# Values estimated by a neural network for possibly hypothetical materials (not first-principles results)

[ML-r2SCAN with hybrid band edges] a-Hf0.6Nb0.4O2.2 gate dielectric on SiGe3 (remark: a learned potential made the glass; this method failed a lab check): electron barrier height = 1.30 eV
[ML-r2SCAN with hybrid band edges] a-Dy0.6Hf0.4O1.7 gate dielectric on WSe2 monolayer (remark: a learned potential made the glass; this method failed a lab check; 4f levels left out): electron barrier height = 2.45 eV
[ML-r2SCAN with hybrid band edges] a-Ge0.7Nb0.3O2.15 gate dielectric on 4H-SiC (remark: a learned potential made the glass; this method failed a lab check): electron barrier height = 0.41 eV
[ML-r2SCAN with hybrid band edges] amorphous Si1O0.44In1.04 on GaP (remark: a learned potential made the glass; this method failed a lab check): electron barrier height = -0.08 eV
[ML-r2SCAN with hybrid band edges] a-LaO1.29N0.14 gate dielectric on GaN (remark: a learned potential made the glass; this method failed a lab check): electron barrier height = 1.16 eV
[ML-r2SCAN with hybrid band edges] a-Zr2Y2O7 gate dielectric on 4H-SiC (remark: a learned potential made the glass; this method failed a lab check): electron barrier height = 0.25 eV
[ML-r2SCAN with hybrid band edges] a-TiIrO4 gate dielectric on InAlAs2 (remark: a learned potential made the glass; this method failed a lab check): electron barrier height = 0.57 eV
[ML-r2SCAN with hybrid band edges, after melting in r2SCAN] a-SiO2 gate dielectric on InGaAs2 (remark: this method failed a lab check): electron barrier height = 4.61 eV